Estimates, from a fitted model

Columns: ML-estimated unit-cell parameter a [Å]; ML-estimated fusion temperature [kelvin]; ML-estimated enthalpy of formation ΔH_f [eV/atom]; ML-estimated highest phonon frequency [wavenumbers]
P-62m ScBiRu = 6.97, 1600, -0.55, 261
P6322 Sn5Mo = 7.24, 930, -0.04, 202
ErGa3Os (No. 221) = 6.075, 1600, -0.52, 264
BaYSi4P7 (No. 186) = 7.80, 1600, -0.66, 530
Mn0.92Y0.08O2 (No. 141) = 5.885, 1700, -2.00, 761
Fd-3m Ba0.86Cu0.14Co2S4 = 10.27, 1300, -0.94, 416
Hf2TiPd4Sb4 (No. 121) = 6.63, 1400, -0.70, 236
Fm-3m NaH0.71F0.29 = 5.099, 870, -1.04, 725
KCl0.1Br0.9 (No. 225) = 7.25, 970, -2.05, 139
MoNiO3 (No. 167) = 4.840, 1600, -1.69, 712
Lu0.28VPr0.72O4 (No. 141) = 7.39, 2000, -3.14, 894
I4/mmm SrSmFeO4 = 4.036, 1900, -2.94, 653
Fd-3m Li2GdMn3S8 = 10.98, 1300, -1.19, 399
SrCuPF (No. 129) = 3.930, 1400, -1.96, 325
P213 Mn3RuSi = 6.244, 1600, -0.28, 394
TbAl20V2 (No. 227) = 14.78, 1200, -0.20, 405
P4/mbm Sc2GaSi2Rh5 = 8.93, 1900, -1.05, 396
Eu0.08Tm0.92VO4 (No. 141) = 7.18, 2000, -3.19, 907
BaP4Au8 (No. 87) = 9.48, 1200, -0.27, 329
I41/amd EuHoP2O8 = 7.20, 1800, -3.26, 1088
Rb2NaYbF6 (No. 225) = 8.09, 1300, -3.56, 465
SrMg2P2 (No. 164) = 4.335, 1800, -1.13, 318
Sr2P2Cu2NiO2 (No. 139) = 3.974, 1500, -1.43, 522
Al2Ru2Au (No. 139) = 3.665, 1700, -0.46, 372
BeAlGeH (No. 156) = 3.753, 940, -0.10, 1388
BaSiSb3 (No. 107) = 8.89, 1100, -0.53, 366
I-42d ZnSiSb2 = 6.075, 940, -0.06, 354
I4/mcm CCoFe = 4.421, 1400, 0.06, 665
Sm7F12Br2 (No. 174) = 8.36, 1500, -3.71, 398
ScNiTl (No. 216) = 7.48, 1300, -0.43, 239
MnTaTi (No. 229) = 3.994, 1900, -0.13, 336
Mg0.03Hf0.97V2Ga4 (No. 139) = 6.62, 1600, -0.36, 317